TlCaVCl6 (P-31c) was studied in ML-hybrid DFT (HSE06), where its estimated band gap equals 2.46 eV.
Within ML-hybrid DFT (HSE06), Ca2SbBr (C2/c) is found to have an estimated band gap of 1.68 eV.
SrCu23O24 (P-1) was studied in ML-hybrid DFT (HSE06), where its estimated band gap equals 2.59 eV.
Cs4FeSe2S3 (Pmn21) was studied in ML-GW (G0W0@HSE06), where its estimated band gap equals 2.85 eV.
CoZr2N2 (P-3m1) was studied in ML-hybrid DFT (HSE06), where its estimated band gap equals 0.00 eV.
Cs2SrSiTe4 (Pnma) was studied in ML-hybrid DFT (HSE06), where its estimated band gap equals 2.29 eV.
MgAuTe2 (P3m1) was studied in ML-hybrid DFT (HSE06), where its estimated band gap equals 0.00 eV.
TlP2Pt3RhO14 (Pm) was studied in ML-hybrid DFT (HSE06), where its estimated band gap equals 1.28 eV.
Rb2SbTaO6 (Fm-3m) was studied in ML-G0W0 with spin-orbit coupling, where its estimated band gap equals 4.70 eV.
CaNaI3 (Cmcm) was studied in ML-G0W0 with spin-orbit coupling, where its estimated band gap equals 5.59 eV.
Within ML-hybrid DFT (HSE06), BSbO4 (I41md) is found to have an estimated band gap of 3.33 eV.
Within ML-hybrid DFT (HSE06), MnSe3Br (Pmna) is found to have an estimated band gap of 1.25 eV.